# Machine-learning estimates for materials that may not exist (not simulated directly)

PtNi3O6 (Cmmm), neutral oxygen vacancy, in the oxygen-rich limit | ML-r2SCAN | defect formation energy 2.12 eV